Machine-learned estimates follow: all values approximate what the named method would give, and none is a calculation or measurement. Some random noise has been added.

Surrogate HSE06 puts the pairwise binding energy for an added Li atom on top of the layer as a nearest neighbour of an adsorbed Cr atom in monolayer MoS2 (remark: all defects neutral) at about 1.64 eV.
Surrogate HSE06 puts the neutral-state binding energy for the nearest-neighbour pair of O at a site normally held by N and the H interstitial in wurtzite AlN at about 1.2 eV.
Next is an adsorbed F atom with the O_Mo substitutional defect as its nearest neighbour in monolayer MoTe2, where surrogate HSE06 puts the association energy (energy released on pairing, with all species neutral) at 0.9 eV.
The segregation energy (energy change on moving the dopant from inside the semiconductor to its most stable interface site) for the H_i defect at the Si(110) face beneath a layer of Mo3Si (remark: an idealized interface), according to surrogate r2SCAN, is about -1.1 eV.
